Machine-learning estimates, not calculations

formula & theory & work of separation (WoS) [J/m2] \\
\hline
Pmc21 ScAlN2(110) [wurtzite (10-10)] on F-43m BAs(110) & surrogate r2SCAN+rVV10 & 2.5 \\